Crystal, Symmetry, Case, Theory, Remark, Result
Ga1 In1 Ir1 O6, "P-31c, #163", -, ML-r2SCAN, -, shear modulus 78 GPa
K3As(0001) [P63/mmc] covered by Pt(111) [Fm-3m], -, -, ML-r2SCAN+rVV10, this method failed a lab check, work of separation 1.46 J/m²
Ag4 Ca2 Ge3 Sn1, "P-4m2, #115", -, ML-HSE06, -, estimated band gap 0.00 eV
Co1 O6 Sr2 Ta1, "P21/m, #11", -, ML-r2SCAN+U and HSE06, -, electronic permittivity 4.91
La6 Mo1 O12, "R-3, #148", "Hf_{La}, in the growth regime where the defect forms most readily", ML-r2SCAN with HSE06 band edges, further charges may be stable, formation energy with Fermi level in mid gap -0.28 eV
GdTaO4(001) [P2/c] covered by Cu2O(110) [Pn-3m], -, -, ML-r2SCAN+rVV10, this method failed a lab check, work of separation 1.26 J/m²
bcc elemental magnesium, -, isolated Ga solute atom, ML-r2SCAN, -, heat of solution from its element -0.24 eV
Co24 Fe7 Nb1, "Pm-3m, #221", -, ML-r2SCAN, -, bulk modulus 202 GPa
Mg2Pd2Al3, C2/m, -, ML-r2SCAN, -, estimated band gap 0.00 eV
"AgTaF6(102) [P42/mcm] covered by TmAu(110) [Pm-3m], coincidence cell 3", -, -, ML-r2SCAN+rVV10, this method failed a lab check, work of separation 2.00 J/m²
MoZn5, P6322, (10-10) surface, ML-r2SCAN, -, surface energy 1.45 J/m2
GaP(001)/V3Rh interface, -, -, ML-r2SCAN with HSE06 band edges, this method failed a lab check, electron barrier 1.18 eV